Estimated by a model fitted to DFT

According to ML-r²SCAN+rVV10, Zn(0001) on V-ended SrVO3(001) (cubic perovskite structure) (remark: this method has passed no lab check, and failed one on pairs that react) has a work of separation of 0.82 J/m².